Surrogate-model predictions

4H-SiC, S-on-C substitution in the first coordination shell of Cl at a site normally held by C
functional: ML-predicted HSE06
E_B (neutral): 0.72 eV

bulk 2H-WS2, C on W's site next to La on W's site
functional: estimated HSE06
binding energy (attraction positive) for C_W(-1) + La_W(-1) → C_W–La_W(-2): 0.88 eV

rutile TiO2, single Ga atom replacing O with substitutional Y on the Ti site as its nearest neighbour
functional: ML-estimated HSE06
reaction energy gain for Ga_O(0) + Y_Ti(-1) → Ga_O–Y_Ti(-1): 0.12 eV

α-GaN, substitutional Fe on the Ga site in the first coordination shell of Y substituting for Ga
functional: estimated HSE06
fixed-charge binding energy (q = +1): 0.13 eV

HfZrO4 (Pc), one La atom in place of a host Zr atom and a vacancy on the Zr sublattice side by side, an ordered alloy
functional: ML-estimated HSE06
pair binding energy (La_Zr(-1) + v_Zr(-4) → La_Zr–v_Zr(-5)): -0.14 eV

zinc-blende InP, Fe on In's site next to interstitial F
functional: ML-predicted HSE06
binding energy (positive if they attract) (Fe_In(0) + F_i(+1) → Fe_In–F_i(+1)): 0.15 eV

diamond cubic Si, complex of an extra, interstitial C atom and interstitial Co
functional: ML-predicted HSE06
binding energy for E_F pinned at the conduction band's bottom: 1.7 eV

α-quartz SiO2, As on Si's site next to interstitial K
functional: ML-HSE06
binding energy for As_Si(+1) + K_i(+1) → As_Si–K_i(+2): -1.13 eV

rutile GeO2, C on O's site next to a vacancy of O
functional: ML-predicted HSE06
reaction energy gain for C_O(+2) + v_O(+2) → C_O–v_O(+4): -0.07 eV

zinc-blende GaSb, complex of a F atom occupying a Sb site and an O_i interstitial
functional: ML-predicted HSE06
energy gain upon F_Sb(-2) + O_i(0) → F_Sb–O_i(-2): 0.79 eV

zinc-blende GaP, O_P substitution beside Li on the Ga site
functional: ML-predicted HSE06
binding energy (positive if they attract) (Li_Ga(-2) + O_P(+1) → Li_Ga–O_P(-1)): 1.95 eV

monoclinic ZrO2 (P21/c), Sn_Zr-Zn_Zr complex
functional: ML-estimated HSE06
charge-conserving binding energy for Sn_Zr(0) + Zn_Zr(+1) → Sn_Zr–Zn_Zr(+1): 0.33 eV

bixbyite Sc2O3, La_Sc substitutional defect immediately neighbouring the Ni interstitial
functional: ML-predicted HSE06
pair binding energy for a Fermi level at the conduction band's bottom: 0.59 eV

zinc-blende ZnS, one La atom in place of a host Zn atom and the Cl interstitial on neighbouring sites
functional: ML-predicted HSE06
E_B (neutral): 3.04 eV

zinc-blende SiGe (F-43m), As_Si substitution paired with Cd substituting for Ge, an ordered alloy
functional: estimated HSE06
binding energy (positive if they attract) (As_Si(+1) + Cd_Ge(-2) → As_Si–Cd_Ge(-1)): 1.11 eV

α-Al2O3 (R-3c), Y at a site normally held by Al directly beside substitutional K on the Al site
functional: ML-predicted HSE06
binding energy (Fermi level at mid-gap): 0.25 eV

crystalline InGaZnO4, with Ga and Zn ordered in rows, O at an interstitial site and Re at a site normally held by In side by side
functional: estimated HSE06
binding energy of the pair in charge state 0: 1.65 eV

diamond-cubic Ge (Fd-3m), B on Ge's site next to Zn on Ge's site
functional: ML-HSE06
binding energy (positive if they attract) (Fermi level at mid-gap): -0.6 eV

zircon (ZrSiO4), In_Zr-Mo_Zr complex
functional: estimated HSE06
binding energy (positive if they attract) (between neutral defects): 3.38 eV

beta-Si3N4 (P63/m), single Ti atom replacing Si immediately neighbouring the Li_Si substitutional defect
functional: estimated HSE06
energy released by the reaction Li_Si(-3) + Ti_Si(0) → Li_Si–Ti_Si(-3): 0.46 eV

zinc-blende GaAs (F-43m), interstitial Be next to interstitial Cl
functional: ML-HSE06
binding energy associated with Be_i(+2) + Cl_i(+1) → Be_i–Cl_i(+3): -0.18 eV

CuAu-I ordered InGaAs2 (P-4m2), complex of a single Ag atom replacing In and one Sn atom in place of a host Ga atom at nearest-neighbour separation, an ordered alloy
functional: surrogate HSE06
binding energy when E_F lies at the valence band's top: 0.18 eV

beta-Ga2O3 (C2/m), nearest-neighbour configuration of Mg occupying one Ga site and Br on the O sublattice
functional: ML-HSE06
binding energy (positive if they attract) (between neutral defects): 4 eV

zinc-blende ZnSe, nearest-neighbor pair of a Cu interstitial and substitutional Fe on the Zn sublattice
functional: ML-predicted HSE06
equilibrium binding energy at the conduction band's bottom: 0.3 eV